Estimates, from a fitted model

compound | ML-estimated bandgap [electron-volts]
Na1.8K0.2Ga2GeS6: 3.26
K3AgNb2Se12: 1.45
Ti0.92Sn0.08V2O4: 0.28
Ca3WN4: 2.79
Ba4InTaO8: 3.92
La3Ga5O12 (lanthanum gallium garnet): 4.25
Ag1.4Li0.6CrO4: 1.88
tetragonal CuBiSe0.88S0.12O (#129): 0.82